Properties predicted by machine learning for possibly hypothetical materials:

Formula & Symmetry & System & Theory & Remark & Result \\
\hline
Ra2NBr & R-3m, No. 166 & - & ML-r2SCAN+rVV10 & - & hole effective mass along c 4 mₑ \\
Na11Cd2Sb5 & P-1, No. 2 & - & ML-r2SCAN+rVV10 shifted to the HSE06 gap & - & index of refraction n for 589 nm light 3.8 \\
Cr2CuZr8 & C2/m, No. 12 & - & ML-r2SCAN & - & maximum spin moment within an atomic sphere 3.0 μB \\
BaLaGaSe4 & P2_1/m, No. 11 & - & ML-r2SCAN+rVV10 and r2SCAN & - & m*_pol (electron) 0.9 mₑ \\
tetragonal Cu2HgGeS4(110)/cubic SrTiO3(110) & - & - & ML-r2SCAN+rVV10 & - & minimum distance across the interface d_min 1.9 angstrom \\
Tl3Cu3Ta2S8 & C2/c & - & ML-r2SCAN+rVV10 shifted to the HSE06 gap & - & estimated absorption onset energy minus bandgap 0.24 eV \\
He6Zr3Mn3Pb2F22 & I4/mmm, No. 139 & - & ML-r2SCAN with spin–orbit coupling & - & valence-band spin-splitting constant 0.000 eV Å \\
Tl2LaCeS4 & P2/m, No. 10 & - & ML-r2SCAN+rVV10 & - & elastic stiffness C44 22 GPa \\
EuCo4P12 & Im-3, No. 204 & - & ML-r2SCAN & - & solar absorptance of an opaque sample 57 % \\
MoTi2 & Immm & - & ML-r2SCAN & - & unscreened free-electron (Drude) plasma energy 4.4 eV \\
La3GaAlSi2 & Imm2, No. 44 & - & ML-r2SCAN & - & D(E_F) 0.44 per eV per atom \\
Ta2Pd3Se8 & Pbam, No. 55 & vacant Se site (VSe), growth conditions most conducive to defect formation & ML-r2SCAN with HSE06 band edges & further charges may be stable & defect formation energy at the valence band maximum (q = +1) 1.2 eV \\